These calculated values have been blurred a little, so none is exact

We ran approximate HSE06 on a C<sub>O</sub>-v<sub>O</sub> pair in m-zirconia and found that its pair binding energy (positive = bound) for C<sub>O</sub>′′ + v<sub>O</sub><sup>•</sup> → (C<sub>O</sub>–v<sub>O</sub>)′ is 1.41 eV.

We ran approximate HSE06 on an O<sub>S</sub>-Ti<sub>Mo</sub> pair in 2H-molybdenum disulfide [P6<sub>3</sub>/mmc] and found that its charge-state transition level (2-/-) referenced to the VBM is 0.4 eV.

We ran approximate HSE06 on interstitial tin diffusion in hexagonal boron nitride (neutral charge state, unpaired electrons: 2) and found that its energy barrier for migration within the (0 0 1) plane is 0.19 eV.

We ran approximate HSE06 on an Al<sub>Sc</sub>-v<sub>O</sub> pair in cubic scandium oxide [Ia-3] and found that its charge-state transition level (+/2+) referenced to the VBM is 3.3 eV.

When Ge on La's site next to Hf on La's site in hexagonal La2O3 [P-3m1] is calculated with approximate HSE06, the pair binding energy (positive = bound) for Ge<sub>La</sub><sup>•</sup> + Hf<sub>La</sub><sup>•</sup> → (Ge<sub>La</sub>–Hf<sub>La</sub>)<sup>••</sup> is 0.9 eV.

When C on Si's site next to a vacancy of Si in zinc-blende SiGe [F-43m] (an ordered alloy) is calculated with approximate HSE06 (remark: C_Si–v_Si can rearrange into a lower defect; C_Si(0) can rearrange into a lower defect), the pair binding energy (positive = bound) for C<sub>Si</sub><sup>×</sup> + v<sub>Si</sub>′ → (C<sub>Si</sub>–v<sub>Si</sub>)′ is 0.45 eV.

We ran approximate HSE06 on a Cu<sub>Ga</sub>-v<sub>As</sub> pair in gallium arsenide (remark: the host may rearrange around Cu_Ga–v_As(-3); v_As can rearrange into a lower defect) and found that its pair binding energy (positive = bound) for Cu<sub>Ga</sub>′′ + v<sub>As</sub>′ → (Cu<sub>Ga</sub>–v<sub>As</sub>)′′′ is 0.47 eV.

When a vacancy of W next to interstitial H in 2H-WS2 [P63/mmc] is calculated with approximate HSE06, the pair binding energy (positive = bound) for v<sub>W</sub>′′ + H<sub>i</sub><sup>×</sup> → (v<sub>W</sub>–H<sub>i</sub>)′′ is 2.24 eV.

When a Mg<sub>In</sub>-Ti<sub>In</sub> pair in bixbyite indium oxide [Ia-3] is calculated with approximate HSE06, the pair binding energy (positive = bound) for neutral pair from neutral constituents is 2.4 eV.

We ran approximate HSE06 on a N<sub>O</sub>-v<sub>O</sub> pair in IGZO [P2/m] (an ordered alloy) (remark: N_O–v_O(+6) may not be converged; N_O(+4) may not be converged) and found that its pair binding energy (positive = bound) for N<sub>O</sub><sup>••••</sup> + v<sub>O</sub><sup>••</sup> → (N<sub>O</sub>–v<sub>O</sub>)<sup>••••••</sup> is -2.37 eV.

We ran approximate HSE06 on a Bi<sub>Ge</sub>-S<sub>Ge</sub> pair in germanium and found that its pair binding energy (positive = bound) for Fermi energy at the conduction band edge is 1.38 eV.

We ran approximate HSE06 on a substitutional magnesium impurity at the silicon site adjacent to a substitutional vanadium impurity at the silicon site in 4H-silicon carbide and found that its pair binding energy (positive = bound) for Mg<sub>Si</sub>′′ + vanadium<sub>Si</sub><sup>×</sup> → (Mg<sub>Si</sub>–vanadium<sub>Si</sub>)′′ is 0.53 eV.

We ran approximate HSE06 on C on O's site next to N on O's site in α-Al2O3 [R-3c] and found that its charge-state transition level (-/0) referenced to the VBM is 3.7 eV.

We ran approximate HSE06 on a Na<sub>Ca</sub>-Na<sub>Ca</sub> pair in calcium fluoride [Fm-3m] and found that its charge-state transition level (2-/-) under the CBM is 7.63 eV.

We ran approximate HSE06 on a Ge<sub>Si</sub>-Pt<sub>Si</sub> pair in silicon and found that its pair binding energy (positive = bound) for Fermi energy at the conduction band edge is -0.06 eV.

We ran approximate HSE06 on Na on Sn's site next to Na on Sn's site in α-SnO [P4/nmm] and found that its pair binding energy (positive = bound) for neutral pair from neutral constituents is 0.05 eV.

We ran approximate HSE06 on Te on P's site next to a vacancy of Ga in zinc-blende GaP [F-43m] (remark: v_Ga can rearrange into a lower defect) and found that its pair binding energy (positive = bound) for Te<sub>P</sub><sup>•</sup> + v<sub>Ga</sub>′′ → (Te<sub>P</sub>–v<sub>Ga</sub>)′ is 1.44 eV.

When a F<sub>N</sub>-Si<sub>Ga</sub> pair in gallium nitride is calculated with approximate HSE06, the pair binding energy (positive = bound) for F<sub>N</sub><sup>×</sup> + Si<sub>Ga</sub><sup>•</sup> → (F<sub>N</sub>–Si<sub>Ga</sub>)<sup>•</sup> is 0.28 eV.

When a Be<sub>Al</sub>-Be<sub>Al</sub> pair in aluminum arsenide is calculated with approximate HSE06, the charge-state transition level (-/0) referenced to the VBM is 0.2 eV.

When a Sn<sub>Ga</sub>-Sn<sub>Ga</sub> pair in beta-gallium oxide [C2/m] is calculated with approximate HSE06, the pair binding energy (positive = bound) for neutral pair from neutral constituents is -0.53 eV.

We ran approximate HSE06 on an O<sub>P</sub>-Si<sub>In</sub> pair in indium phosphide and found that its pair binding energy (positive = bound) for neutral pair from neutral constituents is 1.53 eV.

We ran approximate r2SCAN on interstitial antimony diffusion in rutile germanium dioxide (3+ charge state) and found that its 3D migration barrier is 2.57 eV.

We ran approximate HSE06 on a Ga<sub>Al</sub>-v<sub>N</sub> pair in aluminum nitride and found that its pair binding energy (positive = bound) for Ga<sub>Al</sub><sup>×</sup> + v<sub>N</sub><sup>×</sup> → (Ga<sub>Al</sub>–v<sub>N</sub>)<sup>×</sup> is 0.71 eV.

When Cu migration by the interstitial mechanism in SiO2 [P3221] (α-quartz, charge +1) is calculated with approximate r2SCAN, the E<sub>m</sub> along [0 0 1] is 0.37 eV.

When La on Hf's site next to Sr on Hf's site in HfZrO4 [Pc] (an ordered alloy) is calculated with approximate HSE06 (remark: the host may rearrange around La_Hf–Sr_Hf(+1)), the charge-state transition level (0/+) referenced to the VBM is 0.32 eV.

We ran approximate HSE06 on a P<sub>Si</sub>-v<sub>Hf</sub> pair in zircon-type hafnium silicate (remark: P_Si–v_Hf(-5) may not be converged; P_Si–v_Hf can rearrange into a lower defect) and found that its charge-state transition level (5-/3-) referenced to the VBM is 6.33 eV.

When an Ag<sub>Cd</sub>-Na<sub>Cd</sub> pair in cadmium telluride is calculated with approximate HSE06, the charge-state transition level (2-/0) referenced to the VBM is 0.77 eV.

We ran approximate HSE06 on interstitial cobalt diffusion in bulk 2H-tungsten diselenide (1+ charge state, unpaired electrons: 2) and found that its energy barrier for migration within the (0 0 1) plane is 1.04 eV.

When a B<sub>Si</sub>-P<sub>Si</sub> pair in β-silicon nitride [P6<sub>3</sub>/m] is calculated with approximate HSE06, the charge-state transition level (0/+) under the CBM is 5.37 eV.

We ran approximate HSE06 on a Ca<sub>Hf</sub>-H<sub>i</sub> pair in monoclinic hafnium oxide and found that its charge-state transition level (3-/-) under the CBM is 1.37 eV.

When Ru migration by the interstitial mechanism in BeO [P63mc] (wurtzite, charge +1, unpaired electrons: 1) is calculated with approximate HSE06, the energy barrier for migration within the (0 0 1) plane is 0.75 eV.

When a Be<sub>C</sub>-S<sub>C</sub> pair in cubic diamond (carbon) is calculated with approximate HSE06 (remark: at or just beyond a band edge in HSE06), the charge-state transition level (0/+) referenced to the VBM is 0.09 eV.